{"compound": "Ge0.96875Sn0.03125/GaP0.5625Sb0.4375 on GaAs(001)", "method": "ML-HSE06 with spin–orbit coupling", "remark": "this method failed a lab check", "conduction band offset of GaP0.5625Sb0.4375 with respect to Ge0.96875Sn0.03125 [eV]": 0.35}
{"compound": "amorphous Si52Sr26Ni22 oxide", "method": "ML-r2SCAN+rVV10", "remark": "a learned potential made the glass", "density [g/cm^3]": 3.43}
{"compound": "Y2Ir4CuGe3", "space_group": "Cmm2", "method": "ML-r2SCAN", "E_f [eV per atom]": -0.73}
{"compound": "bismuth calcium oxide BiCaO3", "space_group": "Pm-3m, #221", "method": "ML-r2SCAN, quasi-harmonic to first order", "direction-averaged linear expansion coefficient αL(300 K) computed with the r2SCAN functional [10⁻⁶/K]": 14.1}
{"compound": "C13H21NO4S", "space_group": "C2", "method": "ML-r2SCAN+rVV10", "estimated energy gap [eV]": 4.81}
{"compound": "TiIr on InGaP2(110)", "method": "ML-r2SCAN", "γ_int [J/m²]": 0.49}
{"compound": "crystalline VC on amorphous Al2O3 with 7 O/nm² between them", "method": "ML-r2SCAN", "remark": "a learned potential made the glass", "work of separation with slabs frozen at the interface geometry [J/m²]": 2.36}
{"compound": "Hg3Ag2SiSe6", "space_group": "Cc, #9", "method": "ML-r2SCAN+rVV10", "E_f [eV per atom]": -0.27}
{"compound": "Ti3Ni4Bi2Sb2", "space_group": "I-42m", "method": "ML-r2SCAN", "CBM effective mass [mₑ]": 1.06}
{"compound": "MgSnAsP", "space_group": "Cc", "method": "ML-r2SCAN", "shear modulus μ [GPa]": 27.3}
{"compound": "film of CaS(100) on La2TiO5(100)", "method": "ML-r2SCAN+rVV10 with HSE06 band edges", "valence band offset of CaS with respect to La2TiO5 [eV]": 1.53}
{"compound": "Ga0.875In0.125Sb/GaSb0.875As0.125 interface, strained to InAs (110)", "method": "ML-HSE06 with spin–orbit coupling", "remark": "this method failed a lab check", "valence band offset of In0.125Ga0.875Sb with respect to GaAs0.125Sb0.875 [eV]": 0.12}
{"compound": "BiMg2AsO6", "space_group": "C2/m, #12", "system": "Ga on the As site (GaAs), in the growth that favours it most", "method": "ML-r2SCAN with HSE06 band edges", "remark": "further charges may be stable", "formation energy with the Fermi level at midgap [eV]": 0.35}
{"compound": "Cu2InBS4", "space_group": "I-4", "system": "B and Cu on each other's sites, charge: 0", "method": "ML-r2SCAN", "formation energy of a close antisite pair [eV]": 2.18}
{"compound": "Ge4ZrRh5", "space_group": "P4/mmm, #123", "method": "ML-r2SCAN", "shear modulus μ [GPa]": 61}
{"compound": "Ca2GeTe4", "space_group": "I4/mmm", "system": "Al on Ge's site", "method": "ML-r2SCAN with HSE06 band edges", "remark": "further charges may be stable", "acceptor ionization energy (0/-) [eV]": 0.15}
{"compound": "a-Fe45Ge55", "method": "ML-r2SCAN", "remark": "a learned potential made the glass", "static relative permittivity": 18.6}
{"compound": "amorphous Hf64Ba27Al9 oxide", "method": "ML-r2SCAN+rVV10", "remark": "a learned potential made the glass", "density [g/cm^3]": 7.52}
{"compound": "CdCaFr2At6", "space_group": "P-3m1, #164", "system": "(01-11)-oriented surface", "method": "ML-r2SCAN+rVV10", "valence band maximum below the vacuum level [eV]": 5.47}
{"compound": "Pt3As2S8", "space_group": "P-3m1, #164", "method": "ML-r2SCAN+rVV10", "remark": "without LO-TO splitting", "ω_max(Γ) [cm^-1]": 495}
{"compound": "intermetallic BaHf2ZrSc7", "space_group": "C2/m, #12", "method": "ML-r2SCAN, quasi-harmonic to first order", "direction-averaged linear expansion coefficient αL(300 K) computed with the r2SCAN functional [10⁻⁶/K]": 10.2}
{"compound": "hafnium cobalt tin antimonide Hf7Co2SnSb10", "space_group": "C2, #5", "method": "ML-r2SCAN", "ρ(300 K) [μΩ cm]": 55}
{"compound": "magnesium selenate", "space_group": "P2_1/c, #14", "method": "ML-r2SCAN", "total (electronic + ionic) dielectric constant": 6.43}
{"compound": "largely disordered Sc3V in contact with a-HfSiO4, with 7 O/nm² at the interface", "method": "ML-r2SCAN", "remark": "a learned potential made the glass", "work of separation with slabs frozen at the interface geometry [J/m²]": 2.61}
{"compound": "C12H20CoN10O6", "space_group": "P-1, #2", "system": "N vacancy migration, ion charge: 2, path: the easiest", "method": "ML-HSE06 on a learned potential's paths", "migration energy [eV]": 1.19}
{"compound": "Sn3Se2", "space_group": "C2/m", "system": "(100) surface", "method": "ML-r2SCAN+rVV10", "electron work function [eV]": 4.21}
{"compound": "HfGe2", "space_group": "Cmcm", "method": "ML-PBEsol", "incompressibility [GPa]": 123}
{"compound": "barium gallium bismuth oxide Ba2GaBiO", "space_group": "P2_1/m, #11", "method": "ML-r2SCAN+rVV10", "remark": "without LO-TO splitting", "ω_max(Γ) [cm^-1]": 488}
{"compound": "GaN covered by a-Ta0.6Ti0.4O2.3", "method": "ML-r2SCAN with hybrid band edges", "remark": "a learned potential made the glass; this method failed a lab check", "conduction-edge offset (Ta0.6Ti0.4O2.3 relative to GaN) [eV]": 0.97}
{"compound": "amorphous Ni79Hf21 oxide", "method": "ML-r2SCAN with HSE06's shift", "remark": "a learned potential made the glass; this method failed a lab check", "estimated Tauc gap [eV]": 4.28}
{"compound": "amorphous Ba85Zr12Cu3 oxide", "method": "ML-r2SCAN with HSE06's shift", "remark": "a learned potential made the glass; this method failed a lab check", "estimated Tauc gap [eV]": 3.76}
{"compound": "Zn2HfO4", "space_group": "Ama2", "method": "ML-HSE06", "estimated energy gap [eV]": 3.98}